Calculated results with some random noise added

{"compound": "polar orthorhombic HfO2", "system": "substitutional Ti on the Hf site next to substitutional Sc on the Hf site", "method": "approximate HSE06", "binding energy (positive if they attract) (between neutral defects) [eV]": 0.32}